Machine-learning estimates, not calculations

compound  theory  remark  work of separation [J/m²]
AuSn (10-10)/CaTiO3 (010) junction  ML-estimated r2SCAN+rVV10  this method failed a lab check: work of separation  0.6
Pt (110)/RuO2 (100) junction  ML-estimated r2SCAN+rVV10  -  2.2
P4/mmm MnIr(110) on P63/mmc Zr(10-11)  ML-estimated r2SCAN+rVV10  -  4.5
Hf3Si2 (100)/AgScO2 (01-12) junction  ML-estimated r2SCAN+rVV10  this method failed a lab check: work of separation  2.4
4H SiC (11-20)/RbI (100) junction  ML-estimated r2SCAN+rVV10  -  0.4
HfRu (110)/AgAlSe2 (101) junction  ML-estimated r2SCAN+rVV10  this method failed a lab check: work of separation  2
Immm Ti3B4(001) on Pm-3m TmMg(110)  ML-estimated r2SCAN+rVV10  -  2.6
LaPd3 (100)/SnF3 (100) junction  ML-estimated r2SCAN+rVV10  this method failed a lab check: work of separation  2.8